Approximate values from a learned model (not simulated directly):

With ML-r²SCAN+rVV10, we obtain for the (101) surface plane of indium tin arsenide (InSn$_3$As) (space group P2$_1$/m) a WF of 4.3 eV.